* TiS3(001) [P21/m]/ScF3(110) [Pm-3m]: ML-r2SCAN+rVV10 with HSE06 band edges valence offset (film less substrate) 6.07 eV
* ML BiOI on a VSe2 electrode: ML-r2SCAN+rVV10 with HSE06 band edges (remark: this method failed a lab check) electron barrier 0.38 eV
* P6C (R-3m): ML-r2SCAN meta-GGA (remark: without LO-TO splitting) highest zone-center phonon 733 cm⁻¹
* ML α-In2Se3 (octahedral In down) on a MoSi2(110) electrode: ML-r2SCAN+rVV10 unrelaxed work of separation 1.24 J/m²
* Bi(CO3)F (P-62m): ML-GW (G₀W₀@r2SCAN) predicted band gap 5.51 eV
* GaAs(110) covered by LuSi: ML-r2SCAN with HSE06 band edges (remark: this method failed a lab check) electron barrier 0.50 eV
* Mn3Mo12Se16S8 (P63/mmc), (10-10) surface: ML-r2SCAN meta-GGA surface energy 0.80 J/m²
* amorphous Al0.8P0.2O1.7 on InGaSb2: ML-r2SCAN with hybrid band edges (remark: a learned potential made the glass; this method failed a lab check) electron barrier 3.70 eV
* SrHfF6 (P21/c): ML-HSE06 hybrid DFT electronic permittivity 2.07
* HfCr8Ga8Ge8 (I4/mcm): ML-r2SCAN meta-GGA shear modulus 80 GPa
* BaGeTeO6 (P312), (0001) surface: ML-r2SCAN meta-GGA surface energy 0.90 J/m²
* CuSbTe2 (Pnma): ML-r2SCANh static dielectric constant 38.7
* CaTl (Pm-3m), (210) surface: ML-r2SCAN meta-GGA surface energy 0.72 J/m²
* CoInNbS3 (P21/m), (001) surface: ML-r2SCAN meta-GGA surface energy 0.15 J/m²
* InGaP2(110) covered by Pt2Ga3: ML-r2SCAN meta-GGA interface energy 0.75 J/m²
* Zn7Ru (Fm-3m): ML-r2SCAN meta-GGA bulk modulus 122 GPa
* RbInO2 (R-3m): ML-r2SCAN+rVV10 bulk modulus 104 GPa
* Hf8N (Pnnm), (011) surface: ML-r2SCAN meta-GGA surface energy 2.18 J/m²
* Ba3Ta2Se8 (R-3m): ML-r2SCAN+rVV10 predicted band gap 1.91 eV
* AgCu4Ta3O12 (P-1): ML-r2SCAN+U shear modulus 81 GPa
* Ga2O3(100) [C2/m]/GaAs(110) [F-43m]: ML-r2SCAN+rVV10 with HSE06 band edges valence offset (film less substrate) -2.79 eV
* a-SiO2/AlCd interface: ML-r2SCAN meta-GGA (remark: a learned potential made the glass) unrelaxed work of separation 0.31 J/m²
* SiTeSe (P-31m): ML-r2SCAN+rVV10 plasma frequency 2.25 eV
* aluminum hafnium zirconium oxide glass (Hf/(Al+Hf+Zr) = 0.26, Zr/(Al+Hf+Zr) = 0.09): ML-r2SCAN with HSE06's shift (remark: a learned potential made the glass; this method failed a lab check) predicted Tauc gap 5.67 eV
* Al2O3 (R-3c), point defect C_O: ML-PBE0 (remark: further charges may be stable) transition level above valence band (0/-1) 4.01 eV
* Mg3BeS4 (Pmn21), (010) surface, from the bulk band edges: ML-HSE06 hybrid DFT ionization energy 7.13 eV
* NiMg2N2 (P-3m1): ML-r2SCAN meta-GGA hole mass 1.35 m_e
* ML WSi2N4 on a TaN(110) electrode: ML-r2SCAN+rVV10 with HSE06 band edges (remark: this method failed a lab check) electron barrier 0.46 eV
* InSbS (C2/m), at 300 kelvin: ML-r2SCAN+rVV10 isotopically pure lattice thermal conductivity 4.7 W/(m K)
* MgInGaS4 (I-4): ML-r2SCAN+rVV10 bulk modulus 40.7 GPa
* In0.1875Al0.125Ga0.6875As0.875P0.125/In0.0625Al0.25Ga0.6875P heterostructure on a (001) GaAs substrate: ML-HSE06 + spin-orbit coupling (remark: this method failed a lab check) electron barrier from the first layer into the second 0.02 eV
* GaSb/InSb heterostructure on a (001) GaSb substrate: ML-HSE06 + spin-orbit coupling (remark: this method failed a lab check) hole barrier from the first layer into the second -0.31 eV